Estimates, from a fitted model

# ML-estimated Debye temperature Θ_D [K]; ML-estimated mean atomic volume [Å³]
cubic NRe3Zn (No. 221) is 347, 12.81
Na0.3Ca0.7Cu3Ru4O12 is 521, 10.16
Pt0.9Ni0.1 is 255, 14.68
CrS2 is 382, 16.58
AlMn3P2 is 490, 13.05
GdIr is 206, 20.5
Cl6H8SbSi2 is 164, 19.05
CLi6Mo6 is 372, 14.81
Co0.94Ni0.06Sb3 is 304, 23.1
W0.85Ti0.15 is 361, 15.83
CdNi2Sb2Ti is 299, 18.49
CdLa6P15 is 321, 22.5
Fe4NbO15Re3 is 450, 11.36
Nb2Ti3.13Si0.87 is 405, 16.76
Lu0.78Sc0.22FeSi is 354, 16.25